Calculated results with some random noise added

Within approximate r2SCAN, Cr atom at an interstitial site in the 0 charge state in Hf0.5Zr0.5O2 in hafnia's polar orthorhombic form, with Hf and Zr in alternate (001) planes (unpaired electrons: 2) (remark: If the spin changes on the way, to 4 unpaired electrons, the barrier in r2SCAN could be as low as 1.94 eV; If the spin changes on the way, to 4 unpaired electrons, the barrier in HSE06 could be as low as 1.79 eV) is found to have a migration energy (along [1 0 0]) of 2.69 eV. The +3 state of In in interstitial configuration in zinc-blende ZnSe was studied in approximate r2SCAN, where its diffusion barrier (in all three dimensions) equals 1.6 eV.